Formula  Space group  Functional  Reflectivity at 550 nm [%]
Ba2CaGa6Si4  Amm2  ML-r²SCAN  53.2
YAuZn2  Cmcm  ML-r²SCAN  56.5
RuCuRhPt  Pmmm  ML-r²SCAN  76.4
CaHf4Si5  P4/mmm  ML-r²SCAN  51.2
ordered BaMg0.25Zn0.75  P4/mmm  ML-r²SCAN  59.8
Mo2CuN  Cmcm  ML-r²SCAN  58.7
La12Al2Ag5Pd5  Imma  ML-r²SCAN  53.6
CrAuZn6  P4/mmm  ML-r²SCAN  67.1
Tb10Ga3Sb3  P-62m  ML-r²SCAN  45.2
Ba3Cu4Al4  I-43m  ML-r²SCAN  55.5
BaIr2SiSn  I4_1md  ML-r²SCAN  42.5
CsAu2Bi2  I4/mmm  ML-r²SCAN+rVV10  47.7